Estimated by a model fitted to DFT

ML-predicted HSE06 gives a nearest-neighbor pair of an extra, interstitial Cl atom and a V_Ge vacancy in alpha-Ge a binding energy for all-neutral constituents of 2.54 eV.